# Surrogate-model predictions for materials that may not exist (not calculations)

Q: What does ML-r2SCAN give for Ti3Tc/a-HfSiO4, interfacial oxygen 2 nm⁻² (remark: a learned potential made the glass)?
A: The unrelaxed interfacial separation energy per unit area is 2.7 J/m2.

Q: What does ML-r2SCAN+rVV10 give for amorphous La0.54Si0.26Zr0.2O1.73 (remark: a learned potential made the glass)?
A: The tensile modulus is 87 GPa.

Task: estimate the ML-HSE06 result for Cs2ZrBi2 in Ibam, no. 72.
Answer: estimated band-gap energy 0.7 eV

Task: estimate the ML-r2SCAN result for Co0.71Hf0.22C0.07 glass (remark: a learned potential made the glass).
Answer: formation energy per atom (E_form) 0.0 eV per atom

Task: estimate the ML-r2SCAN result for Rb4Sn2Br3Cl9 in Cm, no. 8.
Answer: direction-averaged phonon thermal conductivity of the isotopically pure crystal at 300 K from the Boltzmann transport equation with r2SCAN 0.32 W m⁻¹ K⁻¹

Q: What does ML-r2SCAN+rVV10 with HSE06 band edges give for the GeSb2Te4 (0001)/PtF4 (100) heterojunction?
A: The valence-band offset (GeSb2Te4 minus PtF4) is 2.1 eV.

Q: What does ML-r2SCANh give for CaO3 in Aea2, no. 41?
A: The electronic contribution to the dielectric constant is 2.8.

Q: What does ML-r2SCAN+rVV10 give for amorphous aluminum hafnium zirconium oxynitride (Al0.49Hf0.39Zr0.12O1.068N0.458) (remark: a learned potential made the glass)?
A: The tensile modulus is 162 GPa.